Values estimated by a neural network for real and hypothetical materials (not simulated directly)

TiTa$_6$Re$_5$ (P4/mmm), (100) surface by ML-r²SCAN+rVV10 -> WF 4.4 eV
melt-quenched amorphous Ge$_{45}$Se$_{30}$Te$_{25}$ by ML-r²SCAN+rVV10 (remark: a learned potential made the glass) -> mass density 5.1 g/cm³
a-SiO$_2$/(Sc,Ge)O$_x$/a-HfO$_2$ (Sc:Ge = 75:25 in the interlayer) by ML-DFT (r2SCAN) (remark: a learned potential made the glass; this method failed a lab check; the HfO2 is largely crystalline) -> gate threshold voltage shift -0.12 V
Re$_4$Pd$_3$ (P6$_3$/mmc), (10-10) surface by ML-DFT (r2SCAN) -> WF 4.8 eV
GeNb(PO$_4$)$_3$ (R3c) by ML-DFT (r2SCAN) -> incompressibility 109 GPa
Rb$_6$InRe$_3$F$_{21}$ (P-3m1) by ML-DFT (r2SCAN) (remark: without LO-TO splitting) -> highest-frequency Γ mode without LO–TO splitting 660 1/cm
SrPbHgO$_2$I$_2$ (Cm) by ML-r²SCAN+rVV10 -> electron effective mass 0.7 m0
Hg3SeTe2 (P21/c) by ML-DFT (r2SCAN) -> r2SCAN high-frequency relative permittivity 13
Pb (001) bonded to MgAl$_2$O$_4$ (001) by ML-r²SCAN+rVV10 with HSE06 band edges -> barrier height Φ$_{Bn}$ 3.2 eV
Th$_8$Ir$_2$In (C2/m) by ML-DFT (r2SCAN) -> plasma energy ħω_p 2.6 eV
junction between GaAsSb (93.75% Sb) and GaP (substrate: InP(001)) by ML-HSE06+SOC (remark: this method failed a lab check) -> VBO (GaAs$_{0.0625}$Sb$_{0.9375}$ − GaP) 0.8 eV
Pr$_3$NbP$_2$O$_{12}$ (P-1) by ML-DFT (r2SCAN) -> ε$_s$ 15
C$_7$H$_6$ClN$_5$ (P2$_1$/c) by ML-hybrid DFT (HSE06) -> predicted E$_g$ 4.1 eV
junction between β-Al$_{0.25}$In$_{0.5}$Ga$_{1.25}$O$_3$ and β-(In$_{0.125}$Ga$_{0.875}$)$_2$O$_3$ (substrate: β-Al$_{1.25}$In$_{0.5}$Ga$_{0.25}$O$_3$(−201)) by an ML model of a dielectric-dependent hybrid+SOC (remark: this method failed a lab check) -> VBO (β-Al$_{0.25}$In$_{0.5}$Ga$_{1.25}$O$_3$ − β-In$_{0.25}$Ga$_{1.75}$O$_3$) 0.2 eV
amorphous Ca50N38Ni12 at 3.137 g/cm³ by ML-r²SCAN+rVV10 (remark: a learned potential made the glass) -> ΔE$_{form}$ -0.6 eV atom⁻¹
KRbReH$_3$I$_3$ (P-1) by ML-r²SCAN+rVV10 and HSE06 -> ε$_s$ 5.6
Ra$_3$As$_2$O (Pbam), (201) surface by ML-r²SCAN+rVV10 -> ionization potential 2.4 eV
Zn$_4$TeSeO$_6$F$_4$ (Pna2$_1$) by ML-DFT (r2SCAN) -> ε$_s$ 10
Y$_9$Ta$_4$Ni (P6$_3$/mmc), interchange of one Ta atom and one Y atom, charge: 0 by ML-DFT (r2SCAN) -> swap energy ΔE$_{swap}$ for two nearby atoms 1.6 eV
CaFeRuO6 (C2) by ML-r²SCAN+U -> E$_f$ -1.6 eV atom⁻¹
Ba4Sr2As9Au15 (Ibam) by ML-DFT (r2SCAN) -> plasma energy ħω_p 2.1 eV
P2/c NiWO4(120) on R-3m Bi2Te2Se(0001) by ML-r²SCAN+rVV10 with HSE06 band edges -> VBO (NiWO$_4$ − Bi$_2$Te$_2$Se) -2.2 eV
Li4Fe3Ga2 (P-1) by ML-DFT (r2SCAN) -> incompressibility 60 GPa
Y$_2$AgAuS$_4$ (P-6m2), temperature: 300 by ML-r²SCAN+rVV10 -> isotope-pure κ$_{ph}$ at room temperature, averaged over directions (BTE, r2SCAN) 4 W m-1 K-1